{"formula": "junction between KTaO3 and Y0.5La0.5ScO3 on SrZr0.75Ge0.25O3(001)", "xc": "an ML model of a dielectric-dependent hybrid with spin–orbit coupling", "remark": "this method failed a lab check", "E_c(La0.5Y0.5ScO3) - E_c(KTaO3) [eV]": 2.55}
{"formula": "KNb0.75Sb0.25O3/YScO3 on NdGaO3(001)", "xc": "an ML model of a dielectric-dependent hybrid with spin–orbit coupling", "remark": "this method failed a lab check", "E_c(YScO3) - E_c(KNb0.75Sb0.25O3) [eV]": 3.80}
{"formula": "Y0.5Bi0.5LuO3/YInO3 on PrScO3(001)", "xc": "an ML model of a dielectric-dependent hybrid with spin–orbit coupling", "remark": "this method failed a lab check", "E_c(YInO3) - E_c(Y0.5Bi0.5LuO3) [eV]": -0.32}
{"formula": "SrSnO3/Sr0.5Ca0.5Zr0.5Hf0.5O3 on Sr0.5Pb0.5Hf0.5Sn0.5O3(001)", "xc": "an ML model of a dielectric-dependent hybrid with spin–orbit coupling", "remark": "this method failed a lab check", "E_c(Sr0.5Ca0.5Zr0.5Hf0.5O3) - E_c(SrSnO3) [eV]": 2.16}
{"formula": "junction between β-Ga2O3 and β-Al1.25In0.5Ga0.25O3 on β-In0.25Ga1.75O3(010)", "xc": "an ML model of a dielectric-dependent hybrid with spin–orbit coupling", "remark": "this method failed a lab check", "E_c(β-Al1.25In0.5Ga0.25O3) - E_c(β-Ga2O3) [eV]": 0.47}
{"formula": "junction between β-Ga0.5Al1.5O3 and β-AlGaO3 on β-Ga2O3(−201)", "xc": "an ML model of a dielectric-dependent hybrid with spin–orbit coupling", "remark": "this method failed a lab check", "E_c(β-AlGaO3) - E_c(β-Al1.5Ga0.5O3) [eV]": -0.38}
{"formula": "junction between SrGeO3 and PbTiO3 on CaTiO3(001)", "xc": "an ML model of a dielectric-dependent hybrid with spin–orbit coupling", "remark": "this method failed a lab check", "E_c(PbTiO3) - E_c(SrGeO3) [eV]": 1.13}
{"formula": "junction between SrZrO3 and KTaO3 on GdScO3(001)", "xc": "an ML model of a dielectric-dependent hybrid with spin–orbit coupling", "remark": "this method failed a lab check", "E_c(KTaO3) - E_c(SrZrO3) [eV]": -1.86}